{"formula": "AlPSb (Sb fraction 0.25)/SiGe (Ge fraction 0.15625) interface, pseudomorphic on Si0.25Ge0.75(110)", "xc": "ML-HSE06+SOC", "remark": "this method failed a lab check", "valence band offset E_v(first layer) − E_v(second layer) [eV]": -0.29}
{"formula": "InGaAs (In fraction 0.875)/In0.1875Al0.8125As0.75Sb0.25 interface, pseudomorphic on InP(001)", "xc": "ML-HSE06+SOC", "remark": "this method failed a lab check", "valence band offset E_v(first layer) − E_v(second layer) [eV]": 0.22}
{"formula": "In0.3125Ga0.6875As0.75Sb0.25/In0.3125Ga0.6875As0.1875Sb0.8125 interface, pseudomorphic on In0.375Ga0.625As(001)", "xc": "ML-HSE06+SOC", "remark": "this method failed a lab check", "valence band offset E_v(first layer) − E_v(second layer) [eV]": -0.55}
{"formula": "Al0.5Ga0.5As/In0.3125Ga0.6875P on Ge(110)", "xc": "ML-HSE06+SOC", "remark": "this method failed a lab check", "valence band offset E_v(first layer) − E_v(second layer) [eV]": 0.15}
{"formula": "InAs/CdSe interface, pseudomorphic on GaSb(001)", "xc": "ML-HSE06+SOC", "remark": "this method failed a lab check", "valence band offset E_v(first layer) − E_v(second layer) [eV]": 0.78}
{"formula": "AlGaSb (Al fraction 0.6875)/InAsSb (Sb fraction 0.1875) interface, pseudomorphic on GaSb(001)", "xc": "ML-HSE06+SOC", "remark": "this method failed a lab check", "valence band offset E_v(first layer) − E_v(second layer) [eV]": 0.11}
{"formula": "Al0.3125Ga0.6875N/In0.1875Al0.5Ga0.3125N on In0.3125Al0.6875N(10−10)", "xc": "ML-HSE06+SOC", "remark": "this method failed a lab check", "valence band offset E_v(first layer) − E_v(second layer) [eV]": 0.04}
{"formula": "Al0.375Ga0.625P0.0625Sb0.9375/GaSb on GaP0.0625Sb0.9375(001)", "xc": "ML-HSE06+SOC", "remark": "this method failed a lab check", "valence band offset E_v(first layer) − E_v(second layer) [eV]": -0.22}
{"formula": "GaAlP (Ga fraction 0.1875)/Zn0.5625Cd0.1875Mg0.25S0.4375Se0.125Te0.4375 interface, pseudomorphic on GaAs(001)", "xc": "ML-HSE06+SOC", "remark": "this method failed a lab check", "valence band offset E_v(first layer) − E_v(second layer) [eV]": -0.27}
{"formula": "InGaAs (In fraction 0.375)/Al0.625Ga0.375As0.6875Sb0.3125 interface, pseudomorphic on InP(001)", "xc": "ML-HSE06+SOC", "remark": "this method failed a lab check", "valence band offset E_v(first layer) − E_v(second layer) [eV]": 0.01}
{"formula": "AlAs/In0.125Al0.25Ga0.625As on Cd0.3125Mg0.6875S(110)", "xc": "ML-HSE06+SOC", "remark": "this method failed a lab check", "valence band offset E_v(first layer) − E_v(second layer) [eV]": -0.44}
{"formula": "AlGaSb (Al fraction 0.6875)/GaAsSb (Sb fraction 0.0625) interface, pseudomorphic on InP(001)", "xc": "ML-HSE06+SOC", "remark": "this method failed a lab check", "valence band offset E_v(first layer) − E_v(second layer) [eV]": 0.34}
{"formula": "ZnCdSe (Zn fraction 0.5625)/Al0.6875Ga0.3125As0.75Sb0.25 interface, pseudomorphic on GaSb(001)", "xc": "ML-HSE06+SOC", "remark": "this method failed a lab check", "valence band offset E_v(first layer) − E_v(second layer) [eV]": -0.84}
{"formula": "AlAs/SiGe (Ge fraction 0.5) interface, pseudomorphic on Ge(110)", "xc": "ML-HSE06+SOC", "remark": "this method failed a lab check", "valence band offset E_v(first layer) − E_v(second layer) [eV]": -0.87}
{"formula": "Hg0.625Zn0.375Se0.0625Te0.9375/CdS0.375Te0.625 on Hg0.625Zn0.375Te(110)", "xc": "ML-HSE06+SOC", "remark": "this method failed a lab check", "valence band offset E_v(first layer) − E_v(second layer) [eV]": 0.49}
{"formula": "AlAsP (P fraction 0.6875)/In0.125Ga0.875As0.5P0.5 interface, pseudomorphic on AlP0.9375Sb0.0625(001)", "xc": "ML-HSE06+SOC", "remark": "this method failed a lab check", "valence band offset E_v(first layer) − E_v(second layer) [eV]": -0.78}
{"formula": "In0.375Al0.625As0.625P0.375/AlAsP (P fraction 0.125) interface, pseudomorphic on GaAs(001)", "xc": "ML-HSE06+SOC", "remark": "this method failed a lab check", "valence band offset E_v(first layer) − E_v(second layer) [eV]": 0.20}
{"formula": "In0.5Al0.1875Ga0.3125As/In0.8125Al0.1875As on InP(001)", "xc": "ML-HSE06+SOC", "remark": "this method failed a lab check", "valence band offset E_v(first layer) − E_v(second layer) [eV]": -0.09}
{"formula": "AlGaP (Al fraction 0.8125)/In0.3125Al0.4375Ga0.25As0.3125P0.6875 interface, pseudomorphic on In0.0625Al0.9375As0.5P0.5(001)", "xc": "ML-HSE06+SOC", "remark": "this method failed a lab check", "valence band offset E_v(first layer) − E_v(second layer) [eV]": -0.36}
{"formula": "In0.125Al0.6875Ga0.1875P/Si on Si0.25Ge0.75(110)", "xc": "ML-HSE06+SOC", "remark": "this method failed a lab check", "valence band offset E_v(first layer) − E_v(second layer) [eV]": -0.63}
{"formula": "AlGaAs (Al fraction 0.625)/AlAsP (P fraction 0.75) interface, pseudomorphic on InP(001)", "xc": "ML-HSE06+SOC", "remark": "this method failed a lab check", "valence band offset E_v(first layer) − E_v(second layer) [eV]": 0.37}
{"formula": "In0.3125Al0.6875As0.1875P0.8125/InAsP (P fraction 0.75) interface, pseudomorphic on InP(001)", "xc": "ML-HSE06+SOC", "remark": "this method failed a lab check", "valence band offset E_v(first layer) − E_v(second layer) [eV]": -0.19}
{"formula": "GaAsP (P fraction 0.0625)/Cd0.25Mg0.75S0.6875Te0.3125 interface, pseudomorphic on AlAs(001)", "xc": "ML-HSE06+SOC", "remark": "this method failed a lab check", "valence band offset E_v(first layer) − E_v(second layer) [eV]": 0.77}
{"formula": "ZnCdSe (Zn fraction 0.3125)/In0.6875Al0.3125As0.1875P0.8125 interface, pseudomorphic on InP(001)", "xc": "ML-HSE06+SOC", "remark": "this method failed a lab check", "valence band offset E_v(first layer) − E_v(second layer) [eV]": -0.35}
{"formula": "ZnSeTe (Te fraction 0.1875)/MgSTe (Te fraction 0.375) interface, pseudomorphic on InAs0.3125P0.6875(110)", "xc": "ML-HSE06+SOC", "remark": "this method failed a lab check", "valence band offset E_v(first layer) − E_v(second layer) [eV]": 0.44}
{"formula": "In0.5625Al0.4375As0.75Sb0.25/In0.1875Al0.3125Ga0.5As interface, pseudomorphic on Si0.5Ge0.5(001)", "xc": "ML-HSE06+SOC", "remark": "this method failed a lab check", "valence band offset E_v(first layer) − E_v(second layer) [eV]": 0.47}
{"formula": "Ge/CdSSe (Se fraction 0.5) interface, pseudomorphic on GaAs(001)", "xc": "ML-HSE06+SOC", "remark": "this method failed a lab check", "valence band offset E_v(first layer) − E_v(second layer) [eV]": 1.43}
{"formula": "MgZnO (Mg fraction 0.25)/In0.1875Al0.375Ga0.4375N interface, pseudomorphic on AlN(0001)", "xc": "ML-HSE06+SOC", "remark": "this method failed a lab check", "valence band offset E_v(first layer) − E_v(second layer) [eV]": -0.10}
{"formula": "InAsP (P fraction 0.375)/AlAsSb (Sb fraction 0.625) interface, pseudomorphic on Al0.8125Ga0.1875Sb(001)", "xc": "ML-HSE06+SOC", "remark": "this method failed a lab check", "valence band offset E_v(first layer) − E_v(second layer) [eV]": -0.13}
{"formula": "In0.0625Ga0.9375As0.6875P0.3125/AlAs on GaAs0.1875P0.8125(001)", "xc": "ML-HSE06+SOC", "remark": "this method failed a lab check", "valence band offset E_v(first layer) − E_v(second layer) [eV]": 0.45}
{"formula": "InGaP (In fraction 0.25)/GaAs interface, pseudomorphic on In0.9375Ga0.0625P(110)", "xc": "ML-HSE06+SOC", "remark": "this method failed a lab check", "valence band offset E_v(first layer) − E_v(second layer) [eV]": -0.34}
{"formula": "In0.0625Al0.3125Ga0.625Sb/Al0.4375Ga0.5625As0.75Sb0.25 on InAs(001)", "xc": "ML-HSE06+SOC", "remark": "this method failed a lab check", "valence band offset E_v(first layer) − E_v(second layer) [eV]": 0.28}